Estimates, from a fitted model

For each compound: ML-estimated direct gap [electron-volts]; ML-estimated Debye temperature [K]; ML-estimated high-frequency dielectric constant; ML-estimated room-temperature thermal conductivity [W/(m K)]
CdGe8Te7Se2 0.46, 200, 30, 0.68
GeS$_{0.23}$O$_{0.77}$ 2.49, 300, 6.8, 2.5
Ag$_2$Sr$_3$Si$_2$Se$_8$ 2.53, 220, 6.1, 0.54
CsCa$_{0.9}$Tm$_{0.1}$Cl$_{2.25}$Br$_{0.75}$ 7.03, 190, 2.7, 0.8
PtGaBe$_4$ 1.13, 540, 18, 20
GaCr$_2$RbO$_5$ 3.34, 440, 3.8, 3.2
GdGa<sub>4</sub>Ge<sub>2</sub>AsO<sub>14</sub> 5.42, 450, 3.3, 2.9
Ge$_{0.65}$In$_{0.35}$S 1.92, 240, 9, 1.2
Al4GeC4 2.87, 720, 7.2, 11
Cd$_2$Tb$_2$As$_4$O$_{15}$ 5.22, 370, 3.3, 3.2
TmEuKSe$_3$ 1.78, 200, 5.1, 1.7
Y$_2$HC$_2$N$_5$ 4.35, 440, 4.3, 4.5
Na$_4$NI$_{0.15}$Cl$_{0.85}$ 2.28, 330, 3.4, 2.1
Sn$_{0.78}$In$_{0.22}$S 1.48, 220, 11, 0.9
Al$_2$Te$_2$Au$_3$Se$_3$ 1.14, 160, 10, 0.9
Al$_{0.44}$Ga$_{1.56}$O$_3$ 5.48, 610, 3.5, 10
cubic In$_{0.95}$Ga$_{0.05}$P (space group F$\bar{4}$3m, cubic) 1.61, 310, 9, 22
IrPtSrTe$_6$ 0.74, 180, 16, 1.7
AgIn$_{0.91}$Pb$_{0.09}$S$_2$ 1.85, 200, 6.3, 0.9
Cd$_{0.93}$Cu$_{0.07}$O 1.80, 320, 5.1, 4.6
rhombohedral Ni$_5$Zn$_3$S$_8$ (space group R$\bar{3}$m, rhombohedral) 1.51, 310, 10, 3.1
IrSn3As3 0.66, 270, 22, 3.5
Li2Pb0.99Sr0.01C4O8 4.43, 330, 3.2, 1.7
Dy$_{1.95}$Tb$_{0.05}$O$_3$ 5.68, 390, 3.6, 6.4
AgGa$_4$ErSr$_3$Se$_{11}$ 2.53, 220, 6.0, 0.57
PbIn6Se10 1.82, 180, 8.0, 0.76
Dy4CoS6O 1.44, 290, 6.3, 1.5
K$_3$Pr$_2$RbTe$_5$ 1.74, 150, 5.3, 0.79
hexagonal MoSnS$_4$ (space group P6$_3$/mmc, hexagonal) 1.30, 260, 11, 6.0
Ti$_{0.99}$Y$_{0.01}$O$_2$ 3.85, 740, 6.1, 6.6
Tb$_2$BaSe$_4$ 2.27, 220, 6.3, 1.3
La$_{0.13}$Bi$_{1.87}$S$_3$ 1.39, 200, 13, 0.71